# Machine-learning estimates for materials that may not exist

Calculations on a TiSi(001) [Pnma]/Pb3O4(100) [Pbam] junction with ML-r²SCAN+rVV10 (remark: this method failed a lab check) yield an interfacial work of separation of 2.69 J/m².
Calculations on a La2Si2O7(001) [P2_1/c]/CaH2(001) [Pnma] junction with ML-r²SCAN+rVV10 (remark: this method failed a lab check) yield an interfacial work of separation of 1.20 J/m².
With ML-r²SCAN+rVV10, we obtain for a BaZnF4(010) [Cmc2_1]/LuS(100) [Fm-3m] junction (remark: this method failed a lab check) an interfacial work of separation of 1.04 J/m².
Calculations on a Ta3AlC2(0001) [P6_3/mmc]/CaNb2O6(010) [Pbcn] junction with ML-r²SCAN+rVV10 (remark: this method failed a lab check) yield an interfacial work of separation of 2.53 J/m².
Calculations on a LaS(100) [Fm-3m]/HfSe3(001) [P2_1/m] junction with ML-r²SCAN+rVV10 (remark: this method failed a lab check) yield an interfacial work of separation of 1.47 J/m².
With ML-r²SCAN+rVV10, we obtain for P63/mmc Ru(10-10) on P-4m2 Ga2AsP(100) [zincblende (110)], fit 4 (remark: this method failed a lab check) an interfacial work of separation of 3.23 J/m².
With ML-r²SCAN+rVV10, we obtain for a Tl2PtCl6(111) [Fm-3m]/P(010) [Cmce] junction, lattice match 2 (remark: this method failed a lab check) an interfacial work of separation of 0.30 J/m².
With ML-r²SCAN+rVV10, we obtain for P63/mmc Ti(0001) on P21/m MoTe2(001) (remark: this method failed a lab check) an interfacial work of separation of 2.00 J/m².